Surrogate-model predictions

Task: estimate the surrogate r²SCAN+rVV10 result for TaSb2(10-1) covered by CuS(0001).
Answer: work of interfacial separation 1.12 J m-2

Task: estimate the surrogate r²SCAN+rVV10 result for I41md NbP(001) on P6/mmm NbB2(10-11).
Answer: work of interfacial separation 3.82 J m-2

Q: What does surrogate r²SCAN+rVV10 give for Mg2Sn(111) covered by YSi(001) (remark: this method failed a lab check: work of separation)?
A: The work of interfacial separation is 1.29 J m-2.

Q: What does surrogate r²SCAN+rVV10 give for Mg(0001) covered by CrSb(10-10)?
A: The work of interfacial separation is 1.38 J m-2.

Q: What does surrogate r²SCAN+rVV10 give for YAlO3(110) covered by LuIr2(111) (remark: this method failed a lab check: work of separation)?
A: The work of interfacial separation is 2.27 J m-2.

Task: estimate the surrogate r²SCAN+rVV10 result for Imm2 Cu2SnTe3(010) on P42/mnm IrO2(100).
Answer: work of interfacial separation 1.35 J m-2

Q: What does surrogate r²SCAN+rVV10 give for CdTe(100) covered by ZrIr3(111) (remark: this method failed a lab check: work of separation)?
A: The work of interfacial separation is 2.09 J m-2.

Q: What does surrogate r²SCAN+rVV10 give for I4/mmm In(110) on P63/mmc Hf2S(10-12)?
A: The work of interfacial separation is 2.65 J m-2.

Task: estimate the surrogate r²SCAN+rVV10 result for Ca3BN3(110) covered by HfS2(0001).
Answer: work of interfacial separation 0.63 J m-2

Q: What does surrogate r²SCAN+rVV10 give for Ba2TiO4(001) covered by CuAu3(100) (remark: this method failed a lab check: work of separation)?
A: The work of interfacial separation is 0.79 J m-2.

Task: estimate the surrogate r²SCAN+rVV10 result for R-3m MoB2(10-14) on Pm-3m ScAl3(110).
Answer: work of interfacial separation 3.52 J m-2

Task: estimate the surrogate r²SCAN+rVV10 result for SrGa2Te4(010) covered by cubic ZnS(111)B.
Answer: work of interfacial separation 0.71 J m-2

Task: estimate the surrogate r²SCAN+rVV10 result for MgV2O6(001) covered by triclinic HfZrO4(101) [baddeleyite (-101)].
Answer: work of interfacial separation 1.61 J m-2

Task: estimate the surrogate r²SCAN+rVV10 result for SrAgP(10-10) covered by Cu3Sn(001) (remark: this method failed a lab check: work of separation).
Answer: work of interfacial separation 1.18 J m-2

Task: estimate the surrogate r²SCAN+rVV10 result for the YPO4(100)/Pd(111) interface (remark: this method failed a lab check: a work of adhesion's change between two substrates).
Answer: work of separation (WoS) 0.84 J m-2

Q: What does surrogate r²SCAN+rVV10 give for PdTe2(0001) covered by La2BiO2(101)?
A: The work of interfacial separation is 0.92 J m-2.